Estimates for ideal, clean interfaces

formula	method	remark	result
CaWO4(001) covered by Tl(0001)	ML-estimated r²SCAN+rVV10	this method failed a lab check: a work of adhesion's change between two substrates	work of separation (WoS) 0.36 J/m2
hexagonal TiSe(10-10) grown on orthorhombic Ag2GeS3(100)	ML-estimated r²SCAN+rVV10	this method failed a lab check: work of separation	work of interfacial separation 1.04 J/m2
tetragonal TiSb2(112) grown on trigonal SiO2(10-10)	ML-estimated r²SCAN+rVV10	this method failed a lab check: work of separation	work of interfacial separation 2.25 J/m2
P63/mmc ZrNi3(0001) on P63/mmc Ti2GaC(0001)	ML-estimated r²SCAN+rVV10	-	work of interfacial separation 4.56 J/m2
Pnma TiSi(110) on Fd-3m C(110)	ML-estimated r²SCAN+rVV10	this method failed a lab check: work of separation	work of interfacial separation 3.94 J/m2
orthorhombic ZrSi2(010) grown on hexagonal Tc(0001)	ML-estimated r²SCAN+rVV10	-	work of interfacial separation 4.88 J/m2
orthorhombic SrH2(011) grown on tetragonal Cu2ZnGeSe4(101)	ML-estimated r²SCAN+rVV10	-	work of interfacial separation 1.04 J/m2
tetragonal Zr2Ni(211) grown on cubic Ta(110)	ML-estimated r²SCAN+rVV10	-	work of interfacial separation 4.23 J/m2
Co(0001) on TiAl-ended Ti3AlN(111) (antiperovskite structure)	ML-estimated r²SCAN+rVV10	this method has passed no lab check, and failed one on pairs that react	work of separation (WoS) 4.76 J/m2
orthorhombic Sr2Si(001) grown on hexagonal ZnO(10-10)	ML-estimated r²SCAN+rVV10	-	work of interfacial separation 1.59 J/m2
cubic CoSi2(110) grown on cubic InTe(111)	ML-estimated r²SCAN+rVV10	-	work of interfacial separation 1.6 J/m2
orthorhombic Ru5Si3(100) grown on hexagonal Hf(10-10)	ML-estimated r²SCAN+rVV10	-	work of interfacial separation 5.26 J/m2